Output of a DFT surrogate for materials that may not exist:

[ML-r2SCAN+rVV10] Y6CuTl2 in C2/m: states at Fermi level = 0.62 per eV per atom
[ML-r²SCAN] Be4 Ca1 Cu2 La1 Ni4 in Cmmm: states at Fermi level = 0.455 per eV per atom